Machine-learning estimates, not calculations

When the Mg_Hf-Si_O complex in monoclinic HfO2 is calculated with ML-estimated HSE06 (remark: shallow levels aren't counted), the transition level above valence band (0/-2) is 3.69 eV.
When carbon substituting for aluminum beside substitutional silver on the aluminum sublattice in alpha-Al2O3 [R-3c] is calculated with ML-estimated HSE06 (remark: shallow levels aren't counted), the 0/-1 level, VBM-referenced is 1.92 eV.